Within ML-r²SCAN+U, the V–Ge antisite pair in Ge1 O8 V4 (space group No. 216) (charge: 0) is found to have a defect formation energy E_form of a closely spaced antisite pair of 1.17 eV.
Within ML-r²SCAN+U, the Co_Sb + Sb_Co antisite pair in cobalt(II) antimonate (space group No. 136) (charge: 0) is found to have a defect formation energy E_form of a closely spaced antisite pair of 2.37 eV.
Ni and V on each other's sites in VFe4Ni3 (space group P4/mmm) (charge: 0) was studied in ML-DFT (r2SCAN), where its defect formation energy E_form of a closely spaced antisite pair equals -0.19 eV.
Within ML-DFT (r2SCAN), the Co_Ni + Ni_Co antisite pair in Co1 Ni3 (space group No. 223) (charge: 0) is found to have a defect formation energy E_form of a closely spaced antisite pair of 0.09 eV.
The Mg_W + W_Mg antisite pair in Ca3 Mg2 O12 Si2 W1 (space group No. 142) (charge: 0) was studied in ML-DFT (r2SCAN), where its defect formation energy E_form of a closely spaced antisite pair equals 3.17 eV.
Within ML-DFT (r2SCAN), the Ga_Ge + Ge_Ga antisite pair in Ga2 Ge1 N4 Zn1 (space group No. 121) (charge: 0) is found to have a defect formation energy E_form of a closely spaced antisite pair of 0.47 eV.
Within ML-DFT (r2SCAN), the Ba_Sr + Sr_Ba antisite pair in Ba2 Ir1 O6 Sr1 (space group No. 12) (charge: 0) is found to have a defect formation energy E_form of a closely spaced antisite pair of 1.49 eV.
The Cu_Ta + Ta_Cu antisite pair in Cu3 O8 Ta2 (space group No. 2) (charge: 0) was studied in ML-DFT (r2SCAN), where its defect formation energy E_form of a closely spaced antisite pair equals 2.30 eV.
Se and Al on each other's sites in Al9Se2 (space group Pbam) (charge: 0) was studied in ML-DFT (r2SCAN), where its defect formation energy E_form of a closely spaced antisite pair equals 1.59 eV.
Within ML-DFT (r2SCAN), Fe and Sb on each other's sites in Ti6FeSb2 (space group P-62m) (charge: 0) is found to have a defect formation energy E_form of a closely spaced antisite pair of 1.34 eV.
Within ML-DFT (r2SCAN), the Gd_Sc + Sc_Gd antisite pair in Ba3 Gd1 Hf2 O11 Sc1 (space group No. 4) (charge: 0) is found to have a defect formation energy E_form of a closely spaced antisite pair of 0.22 eV.
Within ML-DFT (r2SCAN), Mg and Cd on each other's sites in MgCd2O3 (space group Cc) (charge: 0) is found to have a defect formation energy E_form of a closely spaced antisite pair of 0.02 eV.